These calculated values have been blurred a little, so none is exact

Formula & System & Method & Result \\
\hline
monoclinic HfO2 & Sc-vacancy pair (Sc_Hf–V_O) & approximate HSE06 & E(+/2+) - E_VBM 0.3 eV \\
4H-SiC & B-P pair (B_C–P_Si) & approximate HSE06 & E(0/+) - E_VBM 0.15 eV \\